Estimated by a model fitted to DFT

1. Cu6Sn5(110) (C2/c)/Ru2Si(001) (Pnma) junction: ML-predicted r2SCAN+rVV10 ideal work of separation 3.03 J m-2
2. titanium ditelluride (0001) (P-3m1)/hafnium dihydride (112) (I4/mmm) junction: ML-predicted r2SCAN+rVV10 ideal work of separation 1.4 J m-2
3. tungsten trioxide (−101) (monoclinic tungsten trioxide structure)–tantalum(110) interface: ML-predicted r2SCAN+rVV10 (remark: this method failed a lab check: a work of adhesion's change between two substrates) ideal work of separation 1.9 J m-2
4. indium arsenide (110) (F-43m)/lead selenide (100) (Fm-3m) junction: ML-predicted r2SCAN+rVV10 ideal work of separation 0.32 J m-2
5. dicobalt boride (110) (I4/mcm)/nickel monoboride (010) (Cmcm) junction: ML-predicted r2SCAN+rVV10 ideal work of separation 4.2 J m-2
6. xenon(110) (Fm-3m)/sodium tetrafluoroaluminate (010) (Cmcm) junction: ML-predicted r2SCAN+rVV10 ideal work of separation 0.11 J m-2
7. Co2MnGa(100) (Fm-3m)/silicon(110) (Fd-3m) junction: ML-predicted r2SCAN+rVV10 (remark: this method failed a lab check: work of separation) ideal work of separation 3.75 J m-2
8. YAg(110) (Pm-3m)/ErMg(100) (Pm-3m) junction: ML-predicted r2SCAN+rVV10 ideal work of separation 2.04 J m-2